ML-r2SCAN+U gives InAu(AsO4)2 (No. 79) (remark: without LO-TO splitting) an ω_max(Γ) of 920 cm-1.
ML-r2SCAN+rVV10 predicts that CuInSn3S8 (No. 160) has a formation energy of -0.5 eV per atom.
ML-r2SCAN+rVV10 gives a Sr2In2O5(100)/Ca2AsI(0001) stack (remark: this method failed a lab check) a work of separation of 1.1 J/m².
ML-r2SCAN+rVV10 predicts that Rb4Zr4Al3GaCl24 (No. 100) has an effective hole mass of 10 mₑ.
ML-r2SCAN+rVV10 gives C9H9ClN2O2 (No. 2) a formation energy of -0.2 eV per atom.
ML-DFT-r2SCAN gives Sr2ReB2 (No. 127) a bulk resistivity at room temperature of 64 uOhm cm.
ML-DFT-HSE06 gives BaMgFe4O7 (Cc) a formation energy of -2.0 eV per atom.
ML-HSE06 + spin-orbit coupling gives Si0.75Ge0.125Sn0.125/Si0.09375Pt0.90625 on GaAs(001) (remark: this method failed a lab check) a VBO (Si0.75Ge0.125Sn0.125 relative to Si0.09375Pt0.90625) of 0.4 eV.
ML-r2SCAN with HSE06 band edges gives Zr2Ag deposited on c-BN(001) (remark: this method failed a lab check) an n-SBH of 3.1 eV.
ML-DFT-r2SCAN predicts that the P impurity in Al at T = 450 K has a free energy of solute segregation to grain boundaries of -0.6 eV.
ML-r2SCAN+U gives Fe8Ti3O18 (Pc) a CBM effective mass of 13 mₑ.
ML-DFT-r2SCAN gives a (510)-oriented Rb2PbSe2 surface (No. 72) an ionization energy of 3.5 eV.
ML-DFT-r2SCAN gives amorphous (SiO2)0.81(Ta2O5)0.101(Sc2O3)0.089 (remark: a learned potential made the glass) a form. energy of -3.0 eV per atom.
ML-r2SCAN+rVV10 predicts that a WB(001)/hexagonal BN(0001) stack, lattice match 2 (remark: this method failed a lab check) has a work of separation of 0.5 J/m².
ML-HSE06 + spin-orbit coupling gives the AlAs1−xSbx (x = 0.25)–CdxMg1−xSe (x = 0.125) heterointerface grown on GaAs(001) (remark: this method failed a lab check) a CBO (Cd0.125Mg0.875Se relative to AlAs0.75Sb0.25) of 0.0 eV.
ML-DFT-r2SCAN predicts that Na3Bi2YS6 (C2/m) has an effective hole mass of 0.8 mₑ.
ML-r2SCAN+rVV10 predicts that 1L-Sb2Te3/Sb(01-12) has an unrelaxed work of separation W_sep of 0.4 J/m².
ML-PBEsol+U predicts that KGeTaO5 (Pna21) (remark: without LO-TO splitting) has an ω_max(Γ) of 973 cm-1.
ML-DFT-r2SCAN predicts that the (101) surface of Ti2ScC3 (I4/m) has a surface energy γ of 2.1 J/m².
ML-DFT-r2SCAN gives SnCl2 (Fm-3m) (remark: without LO-TO splitting) an ω_max(Γ) of 171 cm-1.
an ML model of the study of adsorption in HSE06+D4 (starting from r2SCAN's structures) predicts that the (103) surface of Cu3Mg4In4 (Immm) has an adsorption energy ΔE_O calculated with HSE06+D4 of -1.1 eV.
ML-DD-RSH-CAM gives a Cl-for-O substitution in Ba2Sr(BO3)2 (No. 166) (remark: further charges may be stable) a (0/+1) donor level above the valence band of 5.8 eV.
ML-r2SCAN with HSE06 band edges predicts that P vacancy in ZnGeAsP (I212121) (in the growth that favours it most) (remark: further charges may be stable) has a formation energy ΔEf with the Fermi level at the center of the bandgap of 1.6 eV.
an ML model of the study of a defect (r2SCAN+rVV10, against HSE06's band edges, with one trapped carrier's self-interaction removed) predicts that a La-for-Ba substitution in Ba4Pt2MnTiO12 (No. 166) (remark: further charges may be stable) has a defect formation energy E_f (EF at midgap, most favorable chemical potentials) of 0.4 eV.